# Approximate values from a learned model (not simulated directly)

[ML-r²SCAN on a learned potential's paths] Ir1 Ni3 (Pm-3m, #221), V_Ni migration, path: the easiest: E_m = 1.16 eV
[ML-r²SCAN on a learned potential's paths] Ca3(BO3)P (P63/mmc), B migration by the interstitial mechanism, charge: 3, path: the easiest: E_m = 1.05 eV
[ML-HSE06 on a learned potential's paths] O12 W1 Y6 (R-3, #148), V_Y migration, ion charge: 3, path: the easiest: E_m = 2.61 eV
[ML-r²SCAN on a learned potential's paths] W1 Zr7 (P-6m2, #187), V_Zr migration, path: the easiest: E_m = 0.64 eV
[ML-HSE06 on a learned potential's paths] Ba4 O10 Ti3 (Cmce, #64), V_Ba migration, ion charge: 2, path: the easiest: E_m = 1.68 eV
[ML-HSE06 on a learned potential's paths] Fr1 Ga1 O8 Se2 (C2/m, #12), V_Ga migration, ion charge: 2, path: the easiest: E_m = 1.78 eV
[ML-r²SCAN+rVV10 on a learned potential's paths] I8 Na2 Pb3 (C2/m, #12), V_I migration, ion charge: -1, path: the easiest: E_m = 0.64 eV
[ML-HSE06 on a learned potential's paths] Be4 Se9 Ta2 (P-3c1, #165), V_Se migration, ion charge: -2, path: the easiest: E_m = 1.39 eV
[ML-r²SCAN on a learned potential's paths] Mg2Si7O16 (R-3), O migration by the vacancy mechanism, charge: -2, path: the easiest: E_m = 1.06 eV
[ML-r²SCAN on a learned potential's paths] As1 Ca3 H1 Nb6 O21 (Cc, #9), Nb hopping between interstitial positions, ion charge: 4, path: the easiest: E_m = 1.89 eV
[ML-HSE06 on a learned potential's paths] Ga1 S3 Sb1 (Pnma, #62), Ga hopping between interstitial positions, ion charge: 3, path: the easiest: E_m = 0.60 eV
[ML-HSE06 on a learned potential's paths] Sc2O3 (scandium(III) oxide) (Ia-3, #206), V_O migration, ion charge: -2, path: the easiest: E_m = 0.93 eV
[ML-HSE06 on a learned potential's paths] Ga3 N4 Y1 (I-42m, #121), V_N migration, ion charge: -3, path: the easiest: E_m = 1.23 eV
[ML-r²SCAN on a learned potential's paths] Cd1 Se8 Zn7 (P3m1, #156), Cd hopping between interstitial positions, ion charge: 2, path: the easiest: E_m = 0.52 eV
[ML-r²SCAN+rVV10 on a learned potential's paths] CaSe (calcium monoselenide) (P3_221, #154), V_Ca migration, ion charge: 2, path: the easiest: E_m = 1.03 eV
[ML-r²SCAN on a learned potential's paths] K1 N1 Pt1 (P4_2/mmc, #131), V_N migration, path: the easiest: E_m = 1.87 eV
[ML-r²SCAN on a learned potential's paths] PdPt (P4/mmm), Pd migration by the interstitial mechanism, path: the easiest: E_m = 0.32 eV
[ML-r²SCAN on a learned potential's paths] TiAl3 (I4/mmm), Al migration by the interstitial mechanism, path: the easiest: E_m = 0.65 eV
[ML-r²SCAN on a learned potential's paths] ScB2 (P6/mmm), B migration by the vacancy mechanism, path: the easiest: E_m = 2.28 eV
[ML-HSE06 on a learned potential's paths] As6 Sn2 Sr5 (Pbam, #55), Sr hopping between interstitial positions, ion charge: 2, path: the easiest: E_m = 0.80 eV
[ML-HSE06 on a learned potential's paths] Ge4 S3 Te1 (P-1, #2), Ge hopping between interstitial positions, ion charge: 2, path: the easiest: E_m = 0.38 eV
[ML-r²SCAN+rVV10 on a learned potential's paths] SrMgAl2Hg7Te12 (P1), Te migration by the interstitial mechanism, path: the easiest: E_m = 0.26 eV
[ML-r²SCAN on a learned potential's paths] Ca3 Eu1 O6 Rh1 (R-3c, #167), Ca hopping between interstitial positions, ion charge: 2, path: the easiest: E_m = 0.32 eV
[ML-r²SCAN on a learned potential's paths] AgCuSe (silver copper selenide) (Pnma, #62), V_Ag migration, ion charge: 1, path: the easiest: E_m = 0.05 eV